Machine-learned estimates follow: all values approximate what the named method would give, and none is a calculation or measurement. Some random noise has been added.

Estimated HSE06 puts the binding energy (energy released when two neutral defects form a neutral pair) for an adsorbed Ru atom immediately neighbouring an extra Hf atom on the monolayer in 1L MoSe2 at about 2.7 eV.
With exchange and correlation described by estimated HSE06, the binding energy for neutral pair from neutral constituents (isolated defects minus complex) for a gold–fluorine defect pair (Au_i–F_i) in cubic boron nitride (BN) (F-43m) is 2.2 eV.
According to estimated HSE06, the complex binding energy (neutral pair from neutral constituents, positive means attraction) for a pair made of interstitial B and interstitial Nb in cubic Y2O3 equals 2.52 eV.
Note on the (F_Se + Mo_Zn) complex in ZnSe: binding energy of the complex for neutral defects (> 0 is attractive) with estimated HSE06 is 0.36 eV.
The entry for the Cu_i–Na_i center in beta-Ga2O3 records the estimated HSE06 binding energy (positive if they attract) (between neutral defects) as about 0.94 eV.
Checked the estimated HSE06 association energy (neutral pair from neutral constituents, energy cost of separating the pair) for Co on Ca's site next to interstitial W in CaF2 (Fm-3m) and got 2.8 eV.
For the complex binding energy (energy released on pairing) for neutral defects of a complex of a C interstitial defect and a Ti atom occupying a La lattice site in rhombohedral perovskite AlLaO<sub>3</sub>, estimated HSE06 yields 5.6 eV.
The estimated HSE06 functional places the binding energy (positive if they attract) (between neutral defects) for interstitial Li next to interstitial S in β-Ga2O3 (C2/m) at 2.09 eV.
Estimated HSE06 puts the binding energy (positive if they attract) (between neutral defects) for Na on Y's site next to interstitial Ta in cubic Y2O3 (Ia-3) at 6.48 eV.
Within the estimated HSE06 approximation, the E_b (isolated defects minus complex) for neutral pair from neutral constituents for a Fe_Ti-Cr_i pair in tetragonal SrTiO3 takes the value about 4.47 eV.
The binding energy (positive if they attract) (between neutral defects) for the Au-S pair (Au_Al–Sᵢ) in θ-Al₂O₃ (C2/m), according to estimated HSE06, is 2.2 eV.
Using estimated HSE06, we find that the Eb (neutral defects, positive = bound) for the C-Sb pair (C_{Ga}–Sb_{As}) in zinc-blende gallium arsenide (F4̄3m) is 0.5 eV.
Density functional theory with estimated HSE06 puts the binding energy of the complex for neutral pair from neutral constituents (positive if bound) for the carbon-cobalt pair (Cᵢ–Co_Zn) in ZnSe at 3.2 eV.
The estimated HSE06 value of the Eb (> 0 is attractive) for neutral pair from neutral constituents for a pair made of an Au interstitial and a Li interstitial in anatase TiO2 is about 1.90 eV.
For a system consisting of Pt on Ce's site next to Te on O's site in ceria (CeO2) (Fm-3m), the estimated HSE06 E_bind for neutral pair from neutral constituents (energy released on pairing) is 5.0 eV.
In this work, the binding energy of the complex for neutral defects (> 0 is attractive) for the (Ti(Hf)–Bi(O)) defect complex in Hf1 O4 Si1 (#141) at the estimated HSE06 level is 1.3 eV.
In this work, the pair binding energy for neutral pair from neutral constituents (> 0 is attractive) for a complex of P substituting for F and an interstitial Li atom in cubic calcium fluoride at the estimated HSE06 level is 4.2 eV.
Property: pair stabilization energy (energy saved by combining two neutral defects into a neutral complex); system: the first-neighbour pair formed by the Hf adatom and the La-on-Te substitution in 1L MoTe2; estimated HSE06 value: 0.2 eV.
